Rough figures, taken from calculations and perturbed at random.

In the approximate HSE description of a pair made of a S substitutional on O and an In substitutional on Ga in β-gallium sesquioxide, the binding energy (positive if they attract) (between neutral defects) is -0.8 eV.
The entry for monolayer WS2 stacked on monolayer ZnPS3 records the approximate r2SCAN+rVV10 with HSE06 band edges electron barrier from the lower sheet into the upper as -0.2 eV.
For H_i diffusion in wurtzite beryllium monoxide (P63mc, No. 186, charge state +1), we find the approximate r²SCAN upper bound on the migration barrier (in all three dimensions) to be about 1.0 eV.
Within the approximate r²SCAN approximation, the binding energy (positive if they attract) (As_Si(+1) + N_i(0) → As_Si–N_i(+1)) for a pair made of N at an interstitial site and an As substitutional on Si in 4H-carborundum (remark: N_i can rearrange into a lower defect) takes the value 0.7 eV.
If approximate r2SCAN+rVV10 with HSE06 band edges is used for the MgAl2O4 (111)/trigonal GeO2 (10-10) heterojunction, the resulting valence offset (film less substrate) is about -0.08 eV.
Turning to AlSb/In0.5Al0.5As0.5Sb0.5 on AlSb(001), the approximate HSE06 + spin-orbit coupling electron barrier from the first layer into the second amounts to about -0.46 eV.
As for the RuO2/AlGaN2 (10-10) contact (remark: this method failed its lab check), the electron barrier with approximate r2SCAN with HSE06 band edges comes out at about 2.10 eV.
With the approximate HSE functional, the binding energy (positive if they attract) (between neutral defects) for Ag on Si's site next to interstitial H in diamond cubic Si (Fd-3m) works out to about 1.63 eV.
We consider Se in place of Ge or Si at the interface of Ge on Si0.25Ge0.75(001) (1.59×10¹⁴ per cm²) (remark: the alloy is an ordered stand-in), for which the approximate HSE partition energy (inside Ge less inside Si0.25Ge0.75) is 0.07 eV.
As for MoO3 on HfNBr (remark: unreliable, as it has next to no gap), the electron barrier from the lower sheet into the upper with approximate r2SCAN+rVV10 with HSE06 band edges comes out at about -2.29 eV.
Turning to vacancy-assisted diffusion of substitutional Si on C sites in diamond-cubic carbon (Fd-3m, No. 227, charge state -2), the approximate HSE migration barrier (in all three dimensions) amounts to about 8.5 eV.
The approximate r2SCAN (VASP, relaxed) functional places the segregation energy from the bulk for Se for Si in plane 2 (site 1, with 4 Si as neighbours) at a contact of amorphous Co0.50Si0.50 on Si, sample 2 at -1.6 eV.
Entry for vacancy-assisted diffusion of substitutional vanadium on Ti sites in rock-salt titanium(III) nitride (Fm-3m, No. 225): approximate r²SCAN migration barrier (in all three dimensions) = about 3.50 eV.
Modelling B_Ge or B_Si at the Ge/Si(001) interface (0.84×10¹⁴ per cm²) with approximate r²SCAN, one finds that the segregation energy (from the interior of Si) is about -0.27 eV.
